Estimates for ideal, clean interfaces

Compound, Theory, Remark, Interfacial work of separation [J m-2]
SnO(001) [P4/nmm]/Cd₂GeAs₄(001) [Pnma] stack, ML-r2SCAN+rVV10, -, 0.34
Ti(0001) [P6₃/mmc]/MgAl₂Se₄(0001) [R3̄m] stack, ML-r2SCAN+rVV10, this method failed a lab check: work of separation, 0.95
CsCl(100) [Pm3̄m]/Ba₂ZrO₄(001) [I4/mmm] stack, ML-r2SCAN+rVV10, -, 0.36
I4/mmm Sr4P2O(001) on I-4 BAsO4(100), ML-r2SCAN+rVV10, -, 0.71
Ce(001) on Ta2O5(111) (B-type pentoxide structure), ML-r2SCAN+rVV10, this method failed a lab check: a work of adhesion's change between two substrates, 2.17
Sn(100) [I4₁/amd]/Rb₂Se(110) [Fm3̄m] stack, ML-r2SCAN+rVV10, this method failed a lab check: work of separation, 0.49
Ti₅Se₄(100) [I4/m]/Nb₃Al₂C(110) [P4₁32] stack, ML-r2SCAN+rVV10, -, 1.68
HfGe₂(001) [Cmcm]/MgSe(100) [Fm3̄m] stack, ML-r2SCAN+rVV10, this method failed a lab check: work of separation, 0.91
PbTiO₃(100) [Pm3̄m]/PtP₂(100) [Pa3̄] stack, ML-r2SCAN+rVV10, -, 1.33
HoS(100) [Fm3̄m]/Li₂PdO₂(001) [Immm] stack, ML-r2SCAN+rVV10, this method failed a lab check: work of separation, 1.5
ScTe(101̄0) [P6₃/mmc]/InSe(0001) [P6₃/mmc] stack, ML-r2SCAN+rVV10, this method failed a lab check: work of separation, 0.16
GeS₂(001) [P2₁/c]/CdS(101̄0) [P6₃mc] stack, ML-r2SCAN+rVV10, -, 0.22
Li(110) on top of KTaO₃(110), ML-r2SCAN+rVV10, this method failed a lab check: a work of adhesion's change between two substrates, 1.44
Al(110) [Fm3̄m]/LaSeF(101̄2) [P6₃/mmc] stack, ML-r2SCAN+rVV10, this method failed a lab check: work of separation, 0.96
ZrGe₂(001) [Cmcm]/TaSb₂(201̄) [C2/m] stack, ML-r2SCAN+rVV10, -, 1.67
ScAl₃(100) [Pm3̄m]/ScPO₄(110) [I4₁/amd] stack, ML-r2SCAN+rVV10, this method failed a lab check: work of separation, 0.79